Estimated by a model fitted to DFT

crystal & method & remark & work of separation [J/m²] \\
\hline
K(110) on top of anti-CdI2-type Nb$_{2}$C(01$\bar{1}$2) & ML-r2SCAN+rVV10 & this method has passed no lab check, and failed one on pairs that react & 0.83 \\
R-3m Pt2Te3(0001) on Fm-3m LiF(100) & ML-r2SCAN+rVV10 & this method failed a lab check: work of separation & 0.2 \\
Sr(001) on top of Sc-terminated aluminium diboride-type ScB$_{2}$(0001) & ML-r2SCAN+rVV10 & this method has passed no lab check, and failed one on pairs that react & 1.28 \\
CuPd(110) on top of C(110) (diamond type) & ML-r2SCAN+rVV10 & this method failed its lab check & 3.57 \\